Surrogate-model predictions

ML-predicted r2SCAN+rVV10 gives orthorhombic ScGe(001) with a tetragonal Cr5B3(101) overlayer an interfacial work of separation of 3.67 J/m2.
ML-predicted r2SCAN+rVV10 predicts that Y(0001) on TaSi2(0001) (C40 structure) (remark: this method has passed no lab check, and failed one on pairs that react) has an interfacial work of separation of 3.36 J/m2.
ML-predicted r2SCAN+rVV10 predicts that tetragonal Pd4Se(001) with a cubic ZrB12(100) overlayer has an interfacial work of separation of 4.02 J/m2.
ML-predicted r2SCAN+rVV10 gives monoclinic HfO2(11-1) with an orthorhombic Nb2B3(010) overlayer (remark: this method failed a lab check: work of separation) an interfacial work of separation of 2.13 J/m2.